Neural-network predictions for real and hypothetical materials (not calculations):

Compound  Symmetry  Case  Method  Remark  Result
AgNO₂F₂(0 1 0) surface  P2₁/c  -  ML-r²SCAN  -  surface energy 0.17 J m-2
Ba₃Ge₂Se₂(1 2 1) surface  P2/c  -  ML-r2SCAN+rVV10  -  ionization energy 3.24 eV
largely disordered Tl3Ni on amorphous HfSiO4  -  -  ML-r²SCAN  a learned potential made the glass  unrelaxed interfacial separation energy per unit area 0.32 J m-2
PtCoO₂(011̄2) (R3̄m) on a carbon(100) (Fd3̄m) substrate  -  -  ML-r2SCAN+rVV10  this method failed a lab check  work of separation 3.26 J m-2
In0.3125Al0.0625Ga0.625P/AlAs on Ge(110)  -  -  ML-HSE06+SOC  this method failed a lab check  conduction band lineup (AlAs measured from In₀.₃₁₂₅Al₀.₀₆₂₅Ga₀.₆₂₅P) -0.15 eV
TlAl4Sb5  Imm2  (010) surface  ML-r²SCAN  -  surface energy 0.51 J m-2
Zn4SeS3  Pmn21  -  ML-r2SCAN and r2SCAN+rVV10  -  optical permittivity ε_opt 5.62
V₃Np₃Mg₃N₇(011̄1) surface  P3̄m1  -  ML-r²SCAN  -  surface energy 1.41 J m-2
ruthenium aluminide on a β-Ga₂O₃(100) substrate  -  -  ML-r2SCAN with HSE06 band edges  this method failed a lab check  n-type SBH 0.19 eV
Ta₂Mg₃Se₈(1 1 1̄) surface  C2/c  from the bulk band edges  ML-HSE  -  ionization energy 6.15 eV
Sn₂CaO₅(1 3 1) surface  C2/c  from the bulk band edges  ML-r²SCAN  -  ionization energy 7.15 eV
MoSi₂N₄ monolayer on an arsenic(0001) electrode  -  -  ML-r2SCAN+rVV10  -  unrelaxed separation energy per unit area 0.26 J m-2
Ni3(AsO4)2  R-3m  -  ML-r2SCAN+U  -  hole mass 3.8 m0
Be₅Au on a gallium arsenide (100) substrate  -  -  ML-r2SCAN with HSE06 band edges  this method failed a lab check  n-type SBH 0.66 eV
GaP₁₋ₓSbₓ (x = 0.6875)/Al₀.₃₇₅Ga₀.₆₂₅As₀.₃₁₂₅Sb₀.₆₈₇₅ grown on InP(110)  -  -  ML-HSE06+SOC  this method failed a lab check  valence band lineup (GaP₀.₃₁₂₅Sb₀.₆₈₇₅ measured from Al₀.₃₇₅Ga₀.₆₂₅As₀.₃₁₂₅Sb₀.₆₈₇₅) 0.03 eV
melt-quenched amorphous Si₄₆Nb₃₆N₁₈ (3.219 g/cm3)  -  -  ML-r2SCAN+rVV10  a learned potential made the glass  E-modulus 278 GPa
Pt₄Pd₂Fe₃GaY₂  P1  -  ML-r²SCAN  -  ħω_p 3.00 eV
amorphous As34Ga15Te41Se10  -  -  ML-r2SCAN+D3  a learned potential made the glass  energy of formation per atom -0.06 eV per atom
LaCl₃ bilayer  -  -  ML-r2SCAN+rVV10  this method failed a lab check  work of separation 0.312 J m-2
Er4Al3Sn3Pd2  P4/nmm  -  ML-r²SCAN  -  ħω_p 2.64 eV
PtRhGe₄  P4/mmm  -  ML-r²SCAN  -  ΔHf -0.30 eV per atom
Al₂Mg₃Y₂Li₇  P2₁/m  -  ML-r²SCAN  -  ħω_p 2.96 eV
bilayer Pb3Bi2Se6  -  -  ML-r2SCAN+rVV10  this method failed a lab check  work of separation 0.307 J m-2
In₂₁Al₈Y₃O₄₈  I4/mmm  temp. 300 K  ML-r²SCAN  -  κL (isotopically pure) 5.5 W/mK